crystal & method & remark & electron barrier [eV] \\
\hline
Ta(111)–monolayer SnS interface & ML-r2SCAN+rVV10 with HSE06 band edges & this method failed a lab check & 0.95 \\
Pb(111)–monolayer Sb$_{2}$Te$_{3}$ interface & ML-r2SCAN+rVV10 with HSE06 band edges & this method failed a lab check & -0.25 \\
Sn(101)–monolayer GaSe interface & ML-r2SCAN+rVV10 with HSE06 band edges & this method failed a lab check & 0.83 \\
monolayer BiOBr on Tl(0001) & ML-r2SCAN+rVV10 with HSE06 band edges & this method failed a lab check & -0.52 \\